Estimates, from a fitted model

# ML-estimated atomic volume Ω [Å³]; ML-estimated modulus of compression [gigapascals]
V32CuN8F16 (P-1, triclinic) is 11.15 155
Cs2CaN12 is 18.04 23.7
SiNd11H15C4I6 is 18.95 46.9
Li0.16Gd1.84Sn4O11 is 12.55 170
Mg0.3Ca0.7O is 12.50 121
BiAsPd is 21.2 99
CdSi is 20.3 65
ZnH8O12Se2N4I2 is 13.05 18.4
Rb2Er3C4N9 is 15.84 69
Na2NiS2O8 is 11.95 52
LiH2C6I4Br4O2 is 23.3 8.6
BH6N6IO2 is 11.48 13.6
CsLiH2C2O4 is 13.65 19.5
YbZrGaAu5 is 18.28 127
Mo3.68P3W0.32 is 14.42 226
N0.96Ti0.04 is 17.06 5.4
CoTi0.9Ge0.1O3 is 10.22 185
Nd7Sn10N8 is 20.9 77
HoTm2Se4 is 24.8 72
Sr3CrRhS6 is 21.8 62
FeGe2Pd3 is 14.47 160
Nd11Li12Pt16 is 19.32 87
Nd4Mg3O10 is 12.48 146
AlP3Br3Cl6O3 is 26.3 9.5